Predictions of a model fitted to DFT for real and hypothetical materials (not first-principles results)

At the ML-r2SCAN+rVV10 level, amorphous La15As15Se50Te20 (remark: a learned potential made the glass) shows a formation energy relative to the pure elements of -0.48 eV/atom.